Machine-learning estimates, not calculations

When Ca on Ga's site next to interstitial N in beta-Ga2O3 (C2/m) is calculated with estimated DFT-HSE06, the binding energy (positive if they attract) (Ca_Ga(-1) + N_i(+1) → Ca_Ga–N_i(0)) is 0.75 eV. When Mn at an interstitial site next to a Hf-on-Ga substitution in GaN is calculated with ML-estimated DFT-HSE06, the binding energy (positive if they attract) (between neutral defects) is 0.34 eV. We ran surrogate DFT-HSE06 on a vanadium-on-Si substitution next to a Bi-on-Si substitution in 4H-SiC (remark: shallow levels aren't counted) and found that its transition level above valence band (+2/+1) is 0.62 eV. When Ni on Hf's site next to Ti on Hf's site in monoclinic HfO2 (P21/c) is calculated with ML-predicted DFT-HSE06, the binding energy (positive if they attract) (between neutral defects) is 0.2 eV. We ran estimated DFT-HSE06 on Cu at an interstitial site next to a Be-on-Al substitution in α-Al2O3 (R-3c) and found that its binding energy (positive if they attract) (Be_Al(-1) + Cu_i(-1) → Be_Al–Cu_i(-2)) is 0.29 eV. We ran ML-estimated DFT-HSE06 on F at an interstitial site next to a Zn-on-Si substitution in quartz (SiO2) (P3_221) and found that its binding energy (positive if they attract) (between neutral defects) is 1.4 eV. We ran ML-DFT-HSE06 on C at an interstitial site next to a Hf-on-Zr substitution in monoclinic ZrO2 and found that its binding energy (positive if they attract) (Hf_Zr(0) + C_i(-1) → Hf_Zr–C_i(-1)) is 0.04 eV. When P on O's site next to Ti on Zr's site in HfZrO4 (Pc) (an ordered alloy) is calculated with surrogate DFT-HSE06, the binding energy (positive if they attract) (Fermi level at the conduction band's bottom) is -0.04 eV. When Cu at an interstitial site next to a substitutional Pd impurity in Si is calculated with ML-estimated DFT-HSE06, the binding energy (positive if they attract) (between neutral defects) is 1.05 eV.